{"compound": "Ag20Te19Se61 glass (at.%)", "method": "ML-r²SCAN+rVV10", "remark": "a learned potential made the glass", "energy of formation ΔE_f [eV atom⁻¹]": 0.06}